Machine-learning estimates, not calculations

ML-estimated HSE06 gives Fe_Hf–Ba_Zr in ZrHfO₄ in Pc (ordered alloy phase) (remark: shallow levels aren't counted) a trap depth Ec − Et (2+/+) of 5.14 eV.

estimated HSE06 gives Niᵢ–Ti_Zn in ZnTe in F4̄3m (remark: shallow levels aren't counted) a trap depth Ec − Et (2+/+) of 1.84 eV.

surrogate HSE06 gives Zr_Al–Li_Al in alpha-Al₂O₃ in R3̄c (remark: shallow levels aren't counted) a trap depth Ec − Et (−/2−) of 0.97 eV.

ML-estimated HSE06 gives Kᵢ–In_Zr in monoclinic ZrO₂ (remark: shallow levels aren't counted) a trap depth Ec − Et (0/2−) of 0.05 eV.